# Output of a DFT surrogate for possibly hypothetical materials (not calculations)

ML-r2SCAN meta-GGA predicts that the neutral Ti vacancy in Ti3ZrO8 (P-1) (Ti-rich) has an energy of formation of 13.36 eV.

ML-r2SCAN meta-GGA gives a neutral Ag vacancy in Rb2Ag2ThS4 (C2/m) (Ag-rich) an energy of formation of 1.01 eV.

ML-r2SCAN meta-GGA gives the neutral N vacancy in Lu9Zr9Fe2N13 (I4/mmm) (N-rich) an energy of formation of 3.75 eV.

ML-r2SCAN meta-GGA gives the neutral Si vacancy in Mn5Al2Si3 (P4/mmm) (Si-rich) an energy of formation of 1.82 eV.

ML-r2SCAN meta-GGA gives the neutral As vacancy in GaGeAsSe (P6_3mc) (As-rich) an energy of formation of 2.63 eV.

ML-r2SCAN meta-GGA predicts that the neutral Zr vacancy in Zr2AlSi3 (Amm2) (Zr-rich) has an energy of formation of 4.22 eV.

ML-r2SCAN meta-GGA gives a neutral Pd vacancy in Sc2Pd2In (P4/mbm) (Pd-rich) an energy of formation of 1.82 eV.

ML-r2SCAN meta-GGA predicts that the neutral vanadium vacancy in Nb3VRu4 (P4/mmm) (V-rich) has an energy of formation of 1.74 eV.